Estimates for ideal, clean interfaces

α-V₂C(010) on scheelite CaWO₄(101)
functional: ML-predicted r2SCAN+rVV10
remark: this method failed a lab check: work of separation
interfacial work of separation: 1.7 J m-2

bcc Cr(110) on tetragonal Mo₃B₂(100)
functional: ML-predicted r2SCAN+rVV10
interfacial work of separation: 4.6 J m-2

trigonal Ti₆O(10-10) on cubic V₃Sn(100)
functional: ML-predicted r2SCAN+rVV10
interfacial work of separation: 4.4 J m-2

P-6m2 TaN(10-10) on P4/mmm TaRu(110)
functional: ML-predicted r2SCAN+rVV10
interfacial work of separation: 3.8 J m-2

R-3 MnTiO3(01-12) on Pnnm FeP2(010)
functional: ML-predicted r2SCAN+rVV10
interfacial work of separation: 1.4 J m-2

cubic Mo₃Ge(111) on fcc Pd(111)
functional: ML-predicted r2SCAN+rVV10
interfacial work of separation: 4.6 J m-2

orthorhombic Pd₃Te₂(110) on orthorhombic NiSi(011)
functional: ML-predicted r2SCAN+rVV10
interfacial work of separation: 2.5 J m-2

tetragonal Ta₂Si(112) on L10 NbIr(101)
functional: ML-predicted r2SCAN+rVV10
interfacial work of separation: 4.7 J m-2

tetragonal MoO₂(100) on orthorhombic BaBr₂(001)
functional: ML-predicted r2SCAN+rVV10
remark: this method failed a lab check: work of separation
interfacial work of separation: 0.4 J m-2

hexagonal Be(0001) on tetragonal GeO₂(100)
functional: ML-predicted r2SCAN+rVV10
remark: this method failed a lab check: work of separation
interfacial work of separation: 1.4 J m-2

marcasite-type CuSe₂(001) on pyrite-type PdSb₂(100)
functional: ML-predicted r2SCAN+rVV10
interfacial work of separation: 0.9 J m-2

cubic RuSi(110) on tetragonal CuGaSe₂(110)
functional: ML-predicted r2SCAN+rVV10
interfacial work of separation: 1.3 J m-2